Machine-learning estimates, not calculations

zinc-blende InP, Cu_i defect adjacent to a single Se atom replacing P / surrogate HSE06 / fixed-charge binding energy (q = +2): -0.37 eV
polar orthorhombic HfO2, I_O-Y_Hf complex / ML-estimated HSE06 / complex binding energy for total charge -2: 0.24 eV
wurtzite GaN, As_N substitution next to a K atom occupying a Ga site / ML-predicted HSE06 / energy gain upon As_N(+1) + K_Ga(+1) → As_N–K_Ga(+2): 1.77 eV
bixbyite In2O3, iron atom occupying an indium site paired with a vacant oxygen site / ML-estimated HSE06 / binding energy of the complex formed via Fe_In(0) + v_O(+2) → Fe_In–v_O(+2): 0.23 eV
diamond (C), Ge substituting for C as a nearest neighbour of one Na atom in an interstitial position / ML-estimated HSE06 / binding energy (positive if they attract) (Ge_C(0) + Na_i(+1) → Ge_C–Na_i(+1)): -0.12 eV
α-quartz SiO2, Mg on Si's site next to a vacancy of Si / ML-estimated HSE06 / energy lowering upon pairing, Mg_Si(0) + v_Si(0) → Mg_Si–v_Si(0): 3.58 eV
zinc-blende GaAs (F-43m), 1NN complex of the Hf_Ga substitutional defect with I on the As sublattice / ML-estimated HSE06 / binding energy of the complex formed via Hf_Ga(+1) + I_As(+2) → Hf_Ga–I_As(+3): -0.61 eV
monoclinic ZrO2 (P21/c), nearest-neighbor pair of Cd at a Zr site and a Ca atom occupying a Zr site / estimated HSE06 / pair binding energy at total charge 0: 0.9 eV
diamond-cubic Ge, Li at an interstitial site with the Li interstitial as its nearest neighbour / estimated HSE06 / charge-neutral pair binding energy: 0 eV
3C-SiC, Al substituting for Si next to Be substituting for Si / surrogate HSE06 / Fermi-level-dependent binding energy at the conduction band's bottom: -1.03 eV
sinoite (Si2N2O), O at a site normally held by N and Mg substituting for Si on neighbouring sites / estimated HSE06 / binding energy (positive if they attract) (Mg_Si(-2) + O_N(-1) → Mg_Si–O_N(-3)): -0.51 eV
θ-Al2O3, nearest-neighbor pair of titanium at an aluminum site and substitutional carbon on the oxygen sublattice / ML-estimated HSE06 / charge-conserving binding energy for C_O(+2) + Ti_Al(+1) → C_O–Ti_Al(+3): -0.79 eV
BN (F-43m), As on N's site next to interstitial vanadium (V, which isn't a vacancy) / surrogate HSE / Eb for Fermi energy at the conduction band edge (isolated defects minus complex): 1.12 eV
monoclinic Ga2O3, substitutional Ti on the Ga site immediately neighbouring an extra N atom between lattice sites / ML-predicted HSE06 / complex binding energy for total charge +3: -1 eV
wurtzite ZnO, nearest-neighbor pair of tantalum at a zinc site and copper on the zinc site / surrogate HSE06 / binding energy, neutral complex from neutral partners: 0.63 eV
2H-WS2, Se substituting for S immediately neighbouring substitutional C on the S site / ML-estimated HSE06 / pair binding energy (C_S(-2) + Se_S(0) → C_S–Se_S(-2)): 0.05 eV